1. Fm-3m RbH(110) on Pnma YScO3(100): ML-r2SCAN+rVV10 (remark: this method failed a lab check) work of separation W_sep 0.97 J m-2
2. strontium titanate (100)/tantalum borate (110) junction: ML-r2SCAN+rVV10 (remark: this method failed a lab check) work of separation W_sep 1.20 J m-2
3. P63mc BeO(11-20) on P-31m CdAs2O6(10-11): ML-r2SCAN+rVV10 (remark: this method failed a lab check) work of separation W_sep 1.00 J m-2
4. bismuth oxide (010)/manganese titanate (0001) junction: ML-r2SCAN+rVV10 (remark: this method failed a lab check) work of separation W_sep 0.94 J m-2
5. rubidium oxide (110)/gallium phosphide (110) junction: ML-r2SCAN+rVV10 (remark: this method failed a lab check) work of separation W_sep 1.08 J m-2
6. Fm-3m Al(110) on Fm-3m NbN(100): ML-r2SCAN+rVV10 (remark: this method failed a lab check) work of separation W_sep 1.62 J m-2
7. iron(111)/Ca4P2O(001) junction: ML-r2SCAN+rVV10 (remark: this method failed a lab check) work of separation W_sep 1.67 J m-2
8. Ta2GaC(0001)/silver thioarsenate (110) junction: ML-r2SCAN+rVV10 (remark: this method failed a lab check) work of separation W_sep 3.68 J m-2
9. tin monosulfide (100)/hexagonal cadmium selenide (0001)A junction, fit 2: ML-r2SCAN+rVV10 (remark: this method failed a lab check) work of separation W_sep 0.41 J m-2
10. niobium phosphide (001)/LaRh(010) junction: ML-r2SCAN+rVV10 (remark: this method failed a lab check) work of separation W_sep 2.76 J m-2
11. SrSn(010)/Nb2B3(111) junction: ML-r2SCAN+rVV10 (remark: this method failed a lab check) work of separation W_sep 1.48 J m-2
12. hexagonal cobalt(0001)/GeAsSe(001) junction: ML-r2SCAN+rVV10 (remark: this method failed a lab check) work of separation W_sep 1.33 J m-2
13. boron arsenide (110)/copper zinc germanium selenide (001) junction: ML-r2SCAN+rVV10 (remark: this method failed a lab check) work of separation W_sep 0.48 J m-2
14. rhombohedral molybdenum disulfide (0001)/copper gallium oxide (01-12) junction: ML-r2SCAN+rVV10 (remark: this method failed a lab check) work of separation W_sep 0.48 J m-2
15. Fm-3m Ag(100) on P4/mcc TaTe4(110), fit 4: ML-r2SCAN+rVV10 (remark: this method failed a lab check) work of separation W_sep 0.89 J m-2
16. calcium tungstate (001)/cadmium fluoride (110) junction, fit 2: ML-r2SCAN+rVV10 (remark: this method failed a lab check) work of separation W_sep 0.89 J m-2
17. ZrRh3(111)/hafnium triselenide (001) junction: ML-r2SCAN+rVV10 (remark: this method failed a lab check) work of separation W_sep 1.93 J m-2
18. MgTe2O5(001)/lanthanum oxytelluride (101) junction: ML-r2SCAN+rVV10 (remark: this method failed a lab check) work of separation W_sep 0.88 J m-2
19. SrTiN2(001)/indium arsenide (110) junction: ML-r2SCAN+rVV10 (remark: this method failed a lab check) work of separation W_sep 0.53 J m-2
20. sodium(110)/hexagonal molybdenum ditelluride (0001) junction: ML-r2SCAN+rVV10 (remark: this method failed a lab check) work of separation W_sep 0.55 J m-2
21. zirconium(10-11)/zinc telluride (110) junction: ML-r2SCAN+rVV10 (remark: this method failed a lab check) work of separation W_sep 1.96 J m-2
22. AgCu2PS4(110)/copper aluminum disulfide (110) junction: ML-r2SCAN+rVV10 (remark: this method failed a lab check) work of separation W_sep 0.47 J m-2
23. LaPb3(100)/SrZnF4(001) junction: ML-r2SCAN+rVV10 (remark: this method failed a lab check) work of separation W_sep 1.08 J m-2
24. barium stannate (110)/gallium phosphide (110) junction: ML-r2SCAN+rVV10 (remark: this method failed a lab check) work of separation W_sep 1.49 J m-2